| Formula | Symmetry | System | Theory | Remark | Result |
|---|---|---|---|---|---|
| interface of β-In₀.₂₅Al₀.₇₅GaO₃ with β-Al₀.₅In₀.₂₅Ga₁.₂₅O₃, coherently strained to (010)-oriented β-AlGaO₃ | - | - | an ML model of a dielectric-dependent hybrid + SOC | this method failed a lab check | valence band discontinuity ΔE_v (positive if higher in the first layer) -0.08 eV |
| fcc Pt (111)/tetragonal Ca₄As₂O (001) stack | - | - | ML-r2SCAN+rVV10 with HSE06 band edges | this method failed a lab check | Φ_Bn 0.69 eV |
| AsIZn₂ | Pmmn | - | ML-r2SCAN+rVV10 | without LO-TO splitting | highest optical phonon frequency at Γ 283 cm⁻¹ |
| Cl₄Cr₆S₇Sc₂ | Pmmn | - | ML-DFT (r2SCAN) | - | estimated energy gap 0.51 eV |
| amorphous Sn38In35Al27 oxide | - | - | ML-r2SCAN+rVV10 | a learned potential made the glass | Young's modulus (Y) 126 GPa |
| Ni₂O(SO₄)₂·8H₂O | P1̄ | - | ML-r2SCAN+U | - | incompressibility 40.4 GPa |
| cubic ZnS (110)/rhombohedral YOF (0001) junction | - | - | ML-r2SCAN+rVV10 with HSE06 band edges | - | valence band discontinuity ΔE_v (positive if higher in the film) 1.66 eV |
| NaCN | Pmmn | - | ML-DFT (r2SCAN) | - | estimated energy gap 5.87 eV |
| As₂O₄Ra₃Se₄ | R3̄m | - | ML-r2SCANh | without LO-TO splitting | highest optical phonon frequency at Γ 836 cm⁻¹ |
| Cmcm ScGe2(010) on P4/nmm SnO(001) | - | - | ML-r2SCAN+rVV10 with HSE06 band edges | this method failed a lab check | Φ_Bn -0.23 eV |
| Mg₂Se₈Sn₃ | P2/c | palladium in an interstitial position | an ML model of the study of a defect (r2SCAN+rVV10, against HSE06's band edges) | further charges may be stable | defect formation enthalpy at mid-gap E_F under the growth conditions most favourable to the defect 0.55 eV |
| NbZr/amorphous Al₂O₃ interface, interfacial oxygen 4.5 nm⁻² | - | - | ML-DFT (r2SCAN) | a learned potential made the glass; this method failed a lab check | effective work function 3.75 eV |
| Fm-3m Fe3Si(100) on R-3m KPrTe2(10-14) | - | - | ML-r2SCAN+rVV10 with HSE06 band edges | this method failed a lab check; 4f levels left out | Φ_Bn 0.40 eV |
| orthorhombic PtF₄ (110)/fluorite ThO₂ (111) junction | - | - | ML-r2SCAN+rVV10 with HSE06 band edges | - | valence band discontinuity ΔE_v (positive if higher in the film) -0.58 eV |
| Li3TiN2 | I-42d | (116) surface | ML-DFT (r2SCAN) | - | E_surf 0.73 J/m^2 |
| rock-salt NaI (100) on cubic B (110), fit 4 | - | - | ML-r2SCAN+rVV10 | this method failed a lab check | interfacial work of separation 0.45 J/m^2 |
| Si₄SmTi₃ | P3̄m1 | neutral vacant silicon site, Si-rich | ML-DFT (r2SCAN) | - | formation enthalpy 1.99 eV |
| As₂SeSr₄ | I4̄2d | - | ML-DFT (r2SCAN) | - | shear modulus 24.8 GPa |
| LaPuPd2As2S2 | P4mm | - | ML-DFT (r2SCAN) | - | plasma energy 2.25 eV |
| C₄Hf₃Rh(310) slab | C2/m | - | ML-DFT (r2SCAN) | - | WF 3.93 eV |
| Al₀.₆₂Si₀.₃Ba₀.₀₈O₀.₄₁₂N₀.₇₉₉ glass | - | - | ML-r2SCAN with HSE06's shift | a learned potential made the glass; this method failed a lab check | estimated Tauc gap 4.32 eV |
| CuNb₃Se₆ | P6₃/mcm | - | ML-DFT (r2SCAN) | - | shear modulus 33.4 GPa |
| amorphous Si67Zr17Al9Ca7 oxynitride with 25% N | - | - | ML-r2SCAN+rVV10 | a learned potential made the glass | formation energy per atom -2.59 eV/atom |
| non-crystalline Co₇₉Zr₆B₈Zn₇ | - | - | ML-DFT (r2SCAN) | a learned potential made the glass; the modulus is about 15% above a fully relaxed glass's | Young's modulus (Y) 145 GPa |